These calculated values have been blurred a little, so none is exact

Formula, Symmetry, Case, Functional, Result
α-Al2O3, -, carbon at an oxygen site next to magnesium in place of one aluminum atom, approximate HSE06, pair binding energy (C_O(+3) + Mg_Al(-1) → C_O–Mg_Al(+2)) 1.96 eV
monoclinic HfO2, P21/c, Sc on Hf's site, approximate HSE06, position of the 0/-1 level above the VBM 0.83 eV
wurtzite GaN, -, Al occupying one Ga site and one Si atom in place of a host Ga atom side by side, approximate HSE06, binding energy (positive if they attract) (Al_Ga(0) + Si_Ga(+1) → Al_Ga–Si_Ga(+1)) 0.03 eV